crystal & functional & remark & Schottky barrier Φ$_{p}$ [eV] \\
\hline
P63/mcm Ti5Si3(10-10) on Cmcm Ta3N5(001) & ML-r²SCAN+rVV10 with HSE06 band edges & this method failed a lab check & 2.13 \\
LuMg(100) [Pm-3m] on top of ZnSnSb$_{2}$(110) [I-42d] & ML-r²SCAN+rVV10 with HSE06 band edges & this method failed a lab check & 0.11 \\
Cu(110) [Fm-3m] on top of Mg$_{2}$Si(111) [Fm-3m] & ML-r²SCAN+rVV10 with HSE06 band edges & this method failed a lab check & 0.51 \\
MoC(11-20) [P-6m2] on top of CaMg$_{2}$As$_{2}$(10-11) [P-3m1] & ML-r²SCAN+rVV10 with HSE06 band edges & this method failed a lab check & 1.12 \\
PtIn$_{2}$(110) [Fm-3m] on top of BaO(100) [Fm-3m] & ML-r²SCAN+rVV10 with HSE06 band edges & this method failed a lab check & 2.28 \\
LaRh$_{2}$(100) [Fd-3m] on top of BaSnO$_{3}$(100) [Pm-3m] & ML-r²SCAN+rVV10 with HSE06 band edges & this method failed a lab check & 3.20 \\
Cr$_{2}$AlC(0001) [P6$_{3}$/mmc] on top of AgInTe$_{2}$(001) [I-42d] & ML-r²SCAN+rVV10 with HSE06 band edges & this method failed a lab check & 0.34 \\
C(0001) [P6$_{3}$/mmc] on top of Cu$_{3}$NbS$_{4}$(100) [P-43m] & ML-r²SCAN+rVV10 with HSE06 band edges & this method failed a lab check & 1.02 \\
Nb$_{2}$AlC(10-10) [P6$_{3}$/mmc] on top of InGaN$_{2}$(010) [Pmc2$_{1}$] [wurtzite (10-10)] & ML-r²SCAN+rVV10 with HSE06 band edges & this method failed a lab check & 1.69 \\
Re(10-10) [P6$_{3}$/mmc] on top of CdZnTe$_{2}$(100) [P-4m2] [zincblende (110)] & ML-r²SCAN+rVV10 with HSE06 band edges & this method failed a lab check & 1.09 \\
Ir$_{3}$Ge$_{7}$(100) [Im-3m] on top of HfO$_{2}$(10-1) [P2$_{1}$/c] & ML-r²SCAN+rVV10 with HSE06 band edges & this method failed a lab check & 3.66 \\
La(0001) [P6$_{3}$/mmc] on top of KNdTe$_{2}$(10-14) [R-3m] & ML-r²SCAN+rVV10 with HSE06 band edges & this method failed a lab check; 4f levels left out & 1.51 \\